ML-r2SCAN gives SrY4Ho6Sc3Au4 [P2/m] a formation energy of -0.40 eV/atom.
ML-r2SCAN+rVV10 with HSE06 band edges predicts that Au(001) deposited on fluorite-type SrF2(110) has an electron barrier of 5.01 eV.
ML-r2SCAN gives orthorhombic TiSrTeO6 [Pca21, orthorhombic] (remark: without LO-TO splitting) a highest zone-center phonon of 776 cm-1.
ML-r2SCAN+rVV10 gives Ga0.45Zn0.25In0.18Si0.12O1.435 glass (remark: a learned potential made the glass) a formation energy of -2.01 eV/atom.
ML-r2SCAN predicts that Si0.62Zn0.38OxNy glass (N/(N+O) = 0.65) (remark: a learned potential made the glass) has a static dielectric constant of 9.6.
ML-r2SCAN predicts that Y2RhAu3 [P63/mmc] has a plasma frequency of 3.28 eV.
ML-r2SCAN+rVV10 predicts that P-3m1 MgBr2(0001) on P63/mmc InSe(0001) (remark: this method failed a lab check) has a work of separation of 0.18 J/m².
ML-r2SCAN+rVV10 with HSE06 band edges predicts that the monoclinic La2Si2O7(001)/cubic SrMnO3(111) interface has a valence offset (film less substrate) of -0.71 eV.
an ML model of the study of a defect (r2SCAN+rVV10, against HSE06's band edges) predicts that substitutional Sb on the Te site in hexagonal Al2Ca2Ge2Te [P63mc, hexagonal] (remark: further charges may be stable) has a defect's formation energy in mid-gap, under the growth that favours it of 0.07 eV.
ML-r2SCAN, without spin-orbit coupling, over all directions predicts that cubic Ac2Zr2O7 (actinium zirconium oxide) [I-43m, cubic] has an electron effective mass of 0.78 m_e.
ML-r2SCAN+rVV10 predicts that RuAl(110) deposited on MnP-type PtSi(210) (remark: this method failed a lab check) has a work of separation of 3.25 J/m².
ML-r2SCAN with hybrid band edges gives a-Hf0.8Y0.2O1.9 on a 4H-SiC substrate (remark: a learned potential made the glass; this method failed a lab check) an electron barrier of 0.75 eV.
ML-r2SCAN predicts that Bi2OS2 [Cmc21] has a static dielectric constant of 74.
ML-r2SCAN predicts that a neutral Te vacancy in SrTe3Mg8 [C2/c] (Te-rich) has a formation energy of 3.25 eV.
ML-r2SCAN+rVV10 gives Si30Te32Ti38 glass (remark: a learned potential made the glass) a density of 4.74 g/cm³.
ML-r2SCAN+rVV10 gives trigonal W3MoIn6Ti3Se17S6 [P3m1, trigonal] an estimated band gap of 0.10 eV.
ML-HSE06 gives the (10-12) face of trigonal SnAcSbO6 [P-31c, trigonal] (from the bulk band edges) an ionization potential of 8.26 eV.
ML-r2SCAN+rVV10 gives tetragonal Hg3AgMn5Sb6As2 [P4mm, tetragonal] a formation energy of -0.09 eV/atom.
ML-r2SCAN gives monoclinic YAlIn2N4 (yttrium aluminum indium nitride) [Pc, monoclinic] a bulk modulus of 145 GPa.
an ML model of a learned potential predicts that As29Ge17S27Te27 glass has a density of 4.23 g/cm³.
ML-r2SCAN predicts that the neutral Hg vacancy in triclinic HgCu2SiTeS3 [P-1, triclinic] (Hg-rich regime) has a formation energy of 0.57 eV.
ML-r2SCAN predicts that the neutral O vacancy in triclinic Pd4Ta2O9 (palladium tantalum oxide) [P-1, triclinic] (O-rich regime) has a formation energy of 3.26 eV.
ML-HSEsol predicts that rhombohedral CdMnSn2O6 (cadmium manganese tin oxide) [R3, rhombohedral] has an estimated band gap of 1.80 eV.
ML-r2SCAN gives hexagonal Rh7MoV6Nb7Dy7 [P-62m, hexagonal] a bulk modulus of 134 GPa.
ML-r2SCAN gives Si at infinite dilution in hexagonal Ag [P63/mmc, hexagonal] a heat of solution from its element of 0.79 eV.
ML-r2SCAN predicts that the (041) face of orthorhombic HfTe5 (hafnium telluride) [Cmcm, orthorhombic] has an adsorption energy of CH3 by r2SCAN of 1.07 eV.
ML-r2SCAN predicts that tetragonal TiWB2 (titanium tungsten boride) [I41md, tetragonal] has a plasma frequency of 3.01 eV.
ML-r2SCAN+rVV10 predicts that 2L-VSiS (remark: this method failed a lab check) has a work of separation of 0.421 J/m².
ML-r2SCAN predicts that B23Ga57O20 glass (2.517 g/cm3) (remark: a learned potential made the glass) has a static dielectric constant of 18.2.
ML-HSE06 gives orthorhombic Na2NiO2 (sodium nickel oxide) [Immm, orthorhombic] an estimated band gap of 3.56 eV.
ML-r2SCAN gives the (100) surface of ZrSb [P213] a surface energy of 1.04 J/m2.
ML-r2SCAN gives hexagonal Pr3VO7 (praseodymium vanadium oxide) [P63, hexagonal] a shear modulus of 48.3 GPa.